Estimated by a model fitted to DFT

alpha-quartz silica in P3_221, Se on the O site next to interstitial Cu (Se_O–Cu_i) by ML-estimated HSE06 hybrid DFT (remark: shallow levels aren't counted) → (+1/-1) CTL above the VBM 5.68 eV
rhombohedral lanthanum aluminate in R-3c, Ni on the La site next to S on the O site (NiLa–SO) by estimated HSE06 hybrid DFT (remark: shallow levels aren't counted) → (+1/-1) CTL above the VBM 1.87 eV
tetragonal rutile tin dioxide, Cd on the Sn site next to a vacancy on the O sublattice (CdSn–VO) by estimated HSE06 hybrid DFT (remark: shallow levels aren't counted) → (+1/0) CTL above the VBM 0.57 eV
4H-silicon carbide, Mg on the Si site next to interstitial Ni (Mg_Si–Ni_i) by ML-predicted HSE06 hybrid DFT (remark: shallow levels aren't counted) → (-1/-2) CTL above the VBM 2.17 eV
HfZrO4 in Pc, I on O's site next to Sb on Hf's site, an ordered alloy by ML-HSE06 hybrid DFT → Eb for Fermi energy at mid-gap (positive if bound) 0.21 eV
YOF in R-3m, Ru migration by the interstitial mechanism, rhombohedral, charge +1 by ML-r2SCAN meta-GGA → migration barrier 2.12 eV
monoclinic hafnium oxide, interstitial F next to interstitial N (F_i–N_i) by estimated HSE06 hybrid DFT (remark: shallow levels aren't counted) → (-2/-4) CTL above the VBM 3.9 eV
Al2O3 in R-3c, Pt migration by the interstitial mechanism, corundum, charge +1 by ML-predicted r2SCAN meta-GGA → migration barrier 1.87 eV
ZrSiO4 in I41/amd, Al on Si's site next to Sc on Si's site by ML-estimated HSE06 hybrid DFT → Eb for (Al_Si-Sc_Si)^{+2} formed from Al_Si^{+1} + Sc_Si^{+1} (positive if bound) 0.44 eV
2H-tungsten diselenide, Ta on the W site next to interstitial Co (Ta_W–Co_i) by surrogate HSE06 hybrid DFT → Eb for (Ta_W-Co_i)^{0} formed from Ta_W^{-1} + Co_i^{+1} (positive if bound) 0.51 eV
bixbyite indium oxide in Ia-3, C on the In site next to a vacancy on the In sublattice (CIn–VIn) by estimated HSE06 hybrid DFT (remark: shallow levels aren't counted) → (+3/+2) CTL above the VBM 0.37 eV
cubic indium phosphide in F-43m, P on the In site next to Te on the P site (PIn–TeP) by surrogate HSE06 hybrid DFT → Eb for (P_In-Te_P)^{+1} formed from P_In^{0} + Te_P^{+1} (positive if bound) 0.77 eV
cubic yttrium oxide in Ia-3, Ba on the Y site next to Mg on the Y site (BaY–MgY) by ML-predicted HSE06 hybrid DFT (remark: shallow levels aren't counted) → (+1/0) CTL above the VBM 0.74 eV
C in Fd-3m, Co on C's site next to interstitial Li by ML-estimated HSE06 hybrid DFT (remark: shallow levels aren't counted) → (0/-1) CTL above the VBM 4.85 eV
cubic gallium arsenide, interstitial Cl next to interstitial Li (Cl_i–Li_i) by ML-HSE06 hybrid DFT → Eb for (Cl_i-Li_i)^{0} formed from Cl_i^{-1} + Li_i^{+1} (positive if bound) 0.64 eV
wurtzite aluminum nitride, Se on the N site next to Si on the N site (SeN–SiN) by surrogate HSE06 hybrid DFT (remark: shallow levels aren't counted) → (+3/+2) CTL below the CBM 4.94 eV